{"compound": "film of P42/nmc ZrO2(100) on P63mc MgTe(11-20)", "method": "ML-r2SCAN+rVV10 with HSE06 band edges", "VBO (ZrO2 − MgTe) [eV]": -3.06}